compound, method, remark, work of adhesion [J m-2]
bilayer of Fe₂S₃, ML-r2SCAN+rVV10, this method failed a lab check, 0.362
bilayer of WAg₂Se₄, ML-r2SCAN+rVV10, this method failed a lab check, 0.280
bilayer NiSe2Cl2, ML-r2SCAN+rVV10, this method failed a lab check, 0.255
bilayer of Ti₂AsSe₂, ML-r2SCAN+rVV10, this method failed a lab check, 0.373
bilayer AlSe, ML-r2SCAN+rVV10, this method failed a lab check, 0.224
bilayer of YTe₂Se, ML-r2SCAN+rVV10, this method failed a lab check, 0.387
bilayer of MoCoSeO₆, ML-r2SCAN+rVV10, this method failed a lab check, 0.492
bilayer of VF₄, ML-r2SCAN+rVV10, this method failed a lab check, 0.268
bilayer ReO3F, ML-r2SCAN+rVV10, this method failed a lab check, 0.289
bilayer Al2Te3, ML-r2SCAN+rVV10, this method failed a lab check, 0.221
bilayer of CrPO₄, ML-r2SCAN+rVV10, this method failed a lab check, 0.395
bilayer AgBiP2S6, ML-r2SCAN+rVV10, this method failed a lab check, 0.267
bilayer MnAg2Cl4, ML-r2SCAN+rVV10, this method failed a lab check, 0.282
bilayer VOI2, ML-r2SCAN+rVV10, this method failed a lab check, 0.258
bilayer of VO(OF)₂, ML-r2SCAN+rVV10, this method failed a lab check, 0.328
bilayer of Pb₂As₂S₅, ML-r2SCAN+rVV10, this method failed a lab check, 0.307
bilayer of FeBr₂, ML-r2SCAN+rVV10, this method failed a lab check, 0.214
bilayer of ZnB₂S₄, ML-r2SCAN+rVV10, this method failed a lab check, 0.371
bilayer of Hf₂PSe₂, ML-r2SCAN+rVV10, this method failed a lab check, 0.340
2L-WS₂ (SG 160), ML-r2SCAN+rVV10, this method failed a lab check, 0.344
bilayer of TiVS₄, ML-r2SCAN+rVV10, this method failed a lab check, 0.344
bilayer IrS2, ML-r2SCAN+rVV10, this method failed a lab check, 0.558
bilayer of TaNi₂Te₃, ML-r2SCAN+rVV10, this method failed a lab check, 0.354
bilayer of Ta₂AgF₁₂, ML-r2SCAN+rVV10, this method failed a lab check, 0.259
bilayer NiPtS6, ML-r2SCAN+rVV10, this method failed a lab check, 0.344
bilayer of ScPSe₄, ML-r2SCAN+rVV10, this method failed a lab check, 0.249
bilayer of TaTe₄Br, ML-r2SCAN+rVV10, this method failed a lab check, 0.300
bilayer of HfS₂, ML-r2SCAN+rVV10, this method failed a lab check, 0.273
bilayer Rb2Hf(OH)6, ML-r2SCAN+rVV10, this method failed a lab check, 0.447
bilayer of PtBrS, ML-r2SCAN+rVV10, this method failed a lab check, 0.306
bilayer of WCu₂Se₄, ML-r2SCAN+rVV10, this method failed a lab check, 0.311
bilayer of CuS, ML-r2SCAN+rVV10, this method failed a lab check, 0.382